Approximate values: calculated results with some random noise added.

Our approximate PBE0 estimate of the binding energy (positive if they attract) (La_Hf(+1) + Mg_Hf(+1) → La_Hf–Mg_Hf(+2)) for La on Hf's site next to Mg on Hf's site in HfO2 (Pca21) (remark: the host may rearrange around La_Hf–Mg_Hf(+2); the host may rearrange around La_Hf(+1); the host may rearrange around Mg_Hf(+1)) is 0.60 eV.
The approximate r²SCAN functional places the binding energy (positive if they attract) (C_O(-2) + H_i(+1) → C_O–H_i(-1)) for a H interstitial adjacent to a C atom occupying an O lattice site in HfZrO$_4$ (HZO) (Pc, ordered arrangement of the alloy atoms) at 1.4 eV.
Note that the approximate HSE binding energy (positive if they attract) (Fermi level at the valence band's top) for an O interstitial adjacent to Sn on a lattice site in Si (silicon) is about -0.24 eV.
In this work, the binding energy (positive if they attract) (La_Zr(0) + Sc_Zr(0) → La_Zr–Sc_Zr(0)) for La on Zr's site next to Sc on Zr's site in monoclinic ZrO2 (P21/c) (remark: the host may rearrange around La_Zr–Sc_Zr(0)) at the approximate r²SCAN level is 0.9 eV.
With approximate r²SCAN, the binding energy (positive if they attract) (v_S(-2) + v_S(-1) → v_S–v_S(-3)) for a sulfur divacancy in molybdenite (molybdenum disulfide) (P6$_3$/mmc) (remark: v_S–v_S(-3) has its parts in two layers) is about 0.1 eV.
For Ca on La's site next to interstitial H in rhombohedral LaAlO3 (R-3c), approximate HSE gives the binding energy (positive if they attract) (Fermi level at the valence band's top) as 0.45 eV.
System: a Cu interstitial adjacent to a C atom occupying an O lattice site in monoclinic hafnium oxide (remark: the host may rearrange around C_O–Cu_i(-3); a level of C_O–Cu_i may be missing); functional: approximate HSE; binding energy (positive if they attract) (Fermi level at the conduction band's bottom): 0.11 eV.
The predicted binding energy (positive if they attract) (Fermi level at the valence band's top) for a H interstitial adjacent to a N atom occupying an O lattice site in zircon-type hafnium silicate (remark: N_O–H_i(+6) may not be converged; the host may rearrange around N_O–H_i(+6); N_O(+5) may not be converged; the host may rearrange around N_O(+5)), using approximate HSE, is about -0.8 eV.
For reference, the approximate HSE binding energy (positive if they attract) (C_O(+2) + Zr_Al(+1) → C_O–Zr_Al(+3)) for a Zr atom occupying an Al lattice site adjacent to a C atom occupying an O lattice site in alpha-alumina is -0.73 eV.
In the approximate HSE description of In on a lattice site adjacent to As on a lattice site in Ge (germanium), the binding energy (positive if they attract) (Fermi level at the valence band's top) is about 0.79 eV.
